- Cs8Ce3HfIn8P16 [C2/m, no. 12]: ML-r2SCAN with spin–orbit coupling conduction-band spin splitting Δc 0.0 meV
- Cs2KScF6 [Pnma]: ML-r2SCAN with spin–orbit coupling conduction-band spin splitting Δc 0.0 meV
- Rb4AuPdH [I4mm]: ML-r2SCAN with spin–orbit coupling conduction-band spin splitting Δc 0.2 meV
- BaPbSe2 (barium lead selenide) [P4/mmm, no. 123]: ML-r2SCAN with spin–orbit coupling conduction-band spin splitting Δc 0.0 meV
- Li3PO4 [Pnma]: ML-r2SCAN with spin–orbit coupling conduction-band spin splitting Δc 0.0 meV
- K6OBr2Cl2 [C2/m, no. 12]: ML-r2SCAN with spin–orbit coupling conduction-band spin splitting Δc 0.0 meV
- Br2O5 [P6_3/mmc, no. 194]: ML-r2SCAN with spin–orbit coupling conduction-band spin splitting Δc 0.0 meV
- K2PdSeS [Imm2, no. 44]: ML-r2SCAN with spin–orbit coupling conduction-band spin splitting Δc 13.6 meV
- CsKGeS3 [C2/m, no. 12]: ML-r2SCAN with spin–orbit coupling conduction-band spin splitting Δc 0.0 meV
- Na5TaO4Cl2 [Amm2, no. 38]: ML-r2SCAN with spin–orbit coupling conduction-band spin splitting Δc 0.0 meV
- TlCeS2 (thallium cerium sulfide) [P6_3/mmc, no. 194]: ML-r2SCAN with spin–orbit coupling conduction-band spin splitting Δc 0.0 meV
- Rb3Na2AuSb2 (rubidium sodium gold antimonide) [R-3m, no. 166]: ML-r2SCAN with spin–orbit coupling conduction-band spin splitting Δc 0.0 meV
- Ba2Mg3F10 [P42/mcm]: ML-r2SCAN with spin–orbit coupling conduction-band spin splitting Δc 0.0 meV
- Ti3Tl4Bi2Se8S6O [C2, no. 5]: ML-r2SCAN with spin–orbit coupling conduction-band spin splitting Δc 19.6 meV
- SrSO4 [I4_1/amd, no. 141]: ML-r2SCAN with spin–orbit coupling conduction-band spin splitting Δc 0.0 meV